Surrogate-model predictions

formula & method & remark & work of separation [J/m²] \\
\hline
NbO(100)/BaO(100) & ML-r2SCAN+rVV10 & this method failed a lab check: work of separation & 1.5 \\
P4/mmm CuAu(001) on P63mc MoN(10-10) & ML-r2SCAN+rVV10 & - & 3.33 \\
TaP(101)/RuO$_{2}$(110) & ML-r2SCAN+rVV10 & - & 2.88 \\
1T'-MoTe$_{2}$(001)/KAuO$_{2}$(010) & ML-r2SCAN+rVV10 & this method failed a lab check: work of separation & 0.22 \\